To the reader: each result here is what a machine-learned model estimates the named functional would give, not a calculation or measurement. Some random noise has been added.

For a system consisting of Ni(111) on rock salt-type VN(110) with oxygen at a dose of 1.2e15 cm^-2 between them (remark: not checked against measurements), the ML-estimated r²SCAN relaxed film-substrate work of separation is 0.71 J/m^2.
Note on Ir(001) in contact with B-type pentoxide-type Ta$_2$O$_5$(110) across an interface containing 0.20 ML of zirconium (remark: this method failed a lab check: a work of adhesion's change between two substrates): relaxed separation work with ML-estimated r2SCAN+rVV10 is about 2.64 J/m^2.
According to ML-estimated HSE, the binding energy Eb (neutral defects, positive means attraction) for Co on Ca's site next to N on F's site in CaF2 (Fm-3m) equals 6.72 eV.
Our ML-estimated r²SCAN estimate of the dopant segregation energy (positive if the dopant prefers the semiconductor interior to every interface site) for beryllium substituting for Si where Hf meets Si(110) (remark: an idealized interface) is -1.9 eV.
In the ML-estimated HSE description of a monovacancy with two Sn and one In substituted in its first shell in diamond-cubic Ge (Fd-3m), the total binding energy (neutral cluster relative to all its separate neutral parts, positive if bound) is 2.4 eV.
Method: ML-estimated r²SCAN; property: separation energy per unit area (after relaxation, impurity kept on the side that minimizes the energy); structure: an interface holding 6.6 aluminum atoms per square nanometre between Sb(0001) and Fe2P-type Pd$_2$Si(11$\bar{2}$1) (remark: not checked against measurements); value: 0.52 J/m^2.
Checked the ML-estimated r²SCAN dopant segregation energy (best interface site relative to the semiconductor interior, negative if the interface is preferred) for the Ta$_2$AlC/Si(111) interface with the O_i defect (remark: an idealized interface) and got -0.2 eV.
The binding energy Eb (> 0 is attractive) for neutral defects for a phosphorus–indium defect pair (P_{Si}–In_{Ge}) in zinc blende Si0.5Ge0.5 (ordered alloy structure), according to ML-estimated HSE, is 1.45 eV.
Modelling the O_i defect added to a vacant site bordered by four P in substitutional positions in silicon-I (remark: all defects neutral) with ML-estimated HSE, one finds that the stepwise interstitial binding energy is about 0.0 eV.
If you need the interfacial segregation energy (energy at the preferred interface site, taking the semiconductor interior as zero) for the sodium interstitial at the junction of Nb$_3$Ir and Si(111) (remark: an idealized interface), ML-estimated r²SCAN gives about -2.0 eV.
Q: What is the ML-estimated r²SCAN separation energy per unit area (after relaxation, impurity kept on the side that minimizes the energy) for Pt(111) bonded to B-terminated aluminium diboride-type TiB$_2$(0001) with nitrogen at 7.2 atoms per nm² in between (remark: not checked against measurements)? A: 2.05 J/m^2.
The predicted binding energy (positive if they attract) (between neutral defects) for Pd on Al's site next to interstitial S in rhombohedral LaAlO3 (R-3c), using ML-estimated HSE, is about 1.6 eV.
Our ML-estimated r²SCAN estimate of the segregation energy (energy change on moving the dopant from inside the semiconductor to its most stable interface site) for YIr on Si(100) with one aluminum atom in place of a host Si atom at the interface (remark: an idealized interface) is -1.86 eV.
